Properties predicted by machine learning for materials that may not exist (not simulated directly):

We ran ML-r²SCAN on Si and Ti on each other's sites in TiGeSi (Cmcm) (charge: 0) and found that its ΔE for site exchange of a nearby atom pair is 3.21 eV. We ran ML-r²SCAN on a single Rh ↔ Zn site swap in Rh2Zn4Mg6La9 (No. 227) (charge: 0) and found that its ΔE for site exchange of a nearby atom pair is 0.54 eV. When a single Cd ↔ Ge site swap in CdKGeAs2 (No. 2) (charge: 0) is calculated with ML-r²SCAN, the ΔE for site exchange of a nearby atom pair is 1.18 eV. We ran ML-r2SCAN+rVV10 on a single K ↔ Te site swap in FeK4Te3 (No. 36) (charge: 0) and found that its ΔE for site exchange of a nearby atom pair is 3.08 eV. When a single Ba ↔ W site swap in WBa3O6 (No. 193) (charge: 0) is calculated with ML-r²SCAN, the ΔE for site exchange of a nearby atom pair is 5.39 eV. When a single In ↔ Au site swap in In2Au (No. 225) (charge: 0) is calculated with ML-r²SCAN, the ΔE for site exchange of a nearby atom pair is 1.56 eV. When a single Lu ↔ Sc site swap in InSc8Lu7TeO27 (No. 62) (charge: 0) is calculated with ML-r²SCAN, the ΔE for site exchange of a nearby atom pair is 0.17 eV. When a single P ↔ Li site swap in MgLuLi4P3 (No. 160) (charge: 0) is calculated with ML-r2SCAN+rVV10, the ΔE for site exchange of a nearby atom pair is 3.81 eV. When a single Sn ↔ Mg site swap in SnMgAs2 (No. 122) (charge: 0) is calculated with ML-r2SCAN+rVV10, the ΔE for site exchange of a nearby atom pair is 0.85 eV. We ran ML-r²SCAN on a single O ↔ S site swap in TiOS (No. 198) (charge: 0) and found that its ΔE for site exchange of a nearby atom pair is 2.03 eV. When Ni and Zr on each other's sites in Zr2Ni21B6 (Fm-3m) (charge: 0) is calculated with ML-r²SCAN, the ΔE for site exchange of a nearby atom pair is 1.38 eV. When a single Fe ↔ F site swap in FeF2 (No. 64) (charge: 0) is calculated with ML-r²SCAN, the ΔE for site exchange of a nearby atom pair is 5.79 eV. When a single O ↔ Se site swap in WSeO (No. 187) (charge: 0) is calculated with ML-r2SCAN+rVV10, the ΔE for site exchange of a nearby atom pair is 0.34 eV. When Si and Ni on each other's sites in Ni2SiO4 (Fd-3m) (charge: 0) is calculated with ML-r2SCAN+U, the ΔE for site exchange of a nearby atom pair is 4.47 eV. When a single O ↔ Cu site swap in MgCu2O4 (No. 74) (charge: 0) is calculated with ML-r²SCAN, the ΔE for site exchange of a nearby atom pair is 4.86 eV. We ran ML-r²SCAN on a single Sc ↔ In site swap in VInScO6 (No. 163) (charge: 0) and found that its ΔE for site exchange of a nearby atom pair is -0.28 eV.